monolayer MoSi2N4 contacted by Sb(0001) | ML-r2SCAN+rVV10 | unrelaxed work of adhesion 0.24 J/m²